Estimates, from a fitted model

For each compound: ML-estimated static dielectric constant; ML-estimated Debye temperature Θ_D [kelvin]; ML-estimated total thermal conductivity [W/(m K)]; ML-estimated enthalpy of formation ΔH_f [eV per atom]
B6 Ba4 O26 Sn5 Ti3 26.3 392 1.9 -2.70
Pb0.84Zn0.16F2 30.6 217 0.77 -2.38
Cu2 Nd2 O6 Zn1 20.8 395 3.0 -2.34
Ga1 O3 Sm1 19.6 513 6.1 -3.09
O3 Tb1 Ti1 15.1 468 3.1 -3.58
Ce2 Na2 O10 Ti3 70 518 2.0 -3.30
P0.75Sb0.25 18.8 269 6.6 -0.03
Nd2Ti2SiO9 24.4 495 1.7 -3.50